# Surrogate-model predictions for known or invented materials

Compound	Space group	Method	Remark	Result
hexagonal Ti2GaC(0001)/rhombohedral RbTmO2(10-14) contact	-	ML-r2SCAN+rVV10 with HSE06 band edges	this method failed a lab check; 4f levels left out	Schottky barrier Φ_n 0.70 eV
Ba2Ag6ZnGa	P-3m1	ML-DFT-r2SCAN	-	plasma frequency 3.74 eV